# ML estimates for materials that may not exist

ML-r2SCAN+rVV10 run on NiAl(110)/C54-structured TiSi2(010) interface (remark: this method failed a lab check) finished: work of separation = 2.87 J/m²
ML-r2SCAN+rVV10 run on Ta(110)/Hf-terminated HfB2(0001) interface (remark: this method failed a lab check) finished: work of separation = 4.86 J/m²
ML-r2SCAN+rVV10 run on Al(111)/Sn-terminated Ti2SnC(0001) interface (remark: this method failed a lab check) finished: work of separation = 1.67 J/m²
ML-r2SCAN+rVV10 run on K(110)/C-terminated WC(0001) interface (remark: this method failed a lab check) finished: work of separation = 1.86 J/m²
ML-r2SCAN+rVV10 run on Fe(110)/N-terminated ε-TaN-structured TaN(11−21) interface (remark: this method failed a lab check) finished: work of separation = 3.44 J/m²
ML-r2SCAN+rVV10 run on Cu3Au(111)/Mo2C(111) interface (remark: this method failed a lab check) finished: work of separation = 2.99 J/m²
ML-r2SCAN+rVV10 run on TiAl(101)/Si-terminated Mo5Si3(110) interface (remark: this method failed a lab check) finished: work of separation = 3.51 J/m²
ML-r2SCAN+rVV10 run on Co(0001)/TaC(110) interface (remark: this method failed a lab check) finished: work of separation = 4.48 J/m²
ML-r2SCAN+rVV10 run on AgMg(110)/ZnWO4(010) interface (remark: this method failed a lab check) finished: work of separation = 1.01 J/m²
ML-r2SCAN+rVV10 run on Sb(0001)/WB(110) interface (remark: this method failed a lab check) finished: work of separation = 1.07 J/m²
ML-r2SCAN+rVV10 run on Pt(001)/TaSi2(10−11) interface (remark: this method failed a lab check) finished: work of separation = 4.90 J/m²
ML-r2SCAN+rVV10 run on Pt(111)/anatase-structured TiO2(001) interface (remark: this method failed a lab check) finished: work of separation = 1.19 J/m²
ML-r2SCAN+rVV10 run on TiAl(101) on LiF(110) (rock salt structure) (remark: this method failed a lab check) finished: work of separation = 0.68 J/m²
ML-r2SCAN+rVV10 run on Rh(001)/Y2O3(110) interface (remark: this method failed a lab check) finished: work of separation = 1.78 J/m²
ML-r2SCAN+rVV10 run on Tl(0001)/B-terminated ScB2(11−21) interface (remark: this method failed a lab check) finished: work of separation = 1.56 J/m²
ML-r2SCAN+rVV10 run on Pt3Sn(111)/Si-terminated CoSi(111) interface (remark: this method failed a lab check) finished: work of separation = 3.21 J/m²
ML-r2SCAN+rVV10 run on Sc(0001)/tetragonal zirconia-structured ZrO2(001) interface (remark: this method failed a lab check) finished: work of separation = 2.76 J/m²
ML-r2SCAN+rVV10 run on Cd(0001)/VB(111) interface (remark: this method failed a lab check) finished: work of separation = 1.92 J/m²
ML-r2SCAN+rVV10 run on V(110)/YOF(0001) interface (remark: this method failed a lab check) finished: work of separation = 0.69 J/m²
ML-r2SCAN+rVV10 run on Pb(111)/WSi2(001) interface (remark: this method failed a lab check) finished: work of separation = 1.46 J/m²
ML-r2SCAN+rVV10 run on NiAl(110)/PbWO4(101) interface (remark: this method failed a lab check) finished: work of separation = 0.58 J/m²
ML-r2SCAN+rVV10 run on TiN(001)/C54-structured TiSi2(111) interface (remark: this method failed a lab check) finished: work of separation = 1.44 J/m²
ML-r2SCAN+rVV10 run on Fe(110)/W5Si3(101) interface (remark: this method failed a lab check) finished: work of separation = 4.52 J/m²
ML-r2SCAN+rVV10 run on La(001)/LiAlO2(100) interface (remark: this method failed a lab check) finished: work of separation = 0.80 J/m²
ML-r2SCAN+rVV10 run on Na(110)/Al-terminated Ti2AlN(0001) interface (remark: this method failed a lab check) finished: work of separation = 1.02 J/m²
ML-r2SCAN+rVV10 run on CuAu(101)/Sr-terminated SrMoO3(001) interface (remark: this method failed a lab check) finished: work of separation = 1.31 J/m²
ML-r2SCAN+rVV10 run on Ir(001)/β-gallia-structured Ga2O3(010) interface (remark: this method failed a lab check) finished: work of separation = 2.51 J/m²
ML-r2SCAN+rVV10 run on Ir(001) on Ti-ended Ti5Si3(10−11) (Mn5Si3 structure) (remark: this method failed a lab check) finished: work of separation = 5.68 J/m²
ML-r2SCAN+rVV10 run on CoAl(110) on ZrSi2(001) (C49 structure) (remark: this method failed a lab check) finished: work of separation = 3.27 J/m²
ML-r2SCAN+rVV10 run on Pt3Sn(111)/B-terminated MoB2(0001) interface (remark: this method failed a lab check) finished: work of separation = 2.89 J/m²
ML-r2SCAN+rVV10 run on In(101)/PtCoO2(01−12) interface (remark: this method failed a lab check) finished: work of separation = 1.77 J/m²
ML-r2SCAN+rVV10 run on RuAl(110)/IrO2(100) interface (remark: this method failed a lab check) finished: work of separation = 3.53 J/m²